Estimated by a model fitted to DFT

Compound	Theory	Remark	Work of separation [J m⁻²]
Pm-3m Sc3InN(100) on F-43m HfPdSn(100)	ML-estimated r²SCAN+rVV10	this method failed a lab check: work of separation	2.7